Surrogate-model predictions

Crystal, Space group, Case, Theory, Complex binding energy (energy cost of separating the pair) for Fermi level at the host's own trapped hole's level [eV]
hafnia, "Pca21, #29", calcium–selenium complex (Ca(Hf)–Se(O)), ML-estimated HSE, 2.15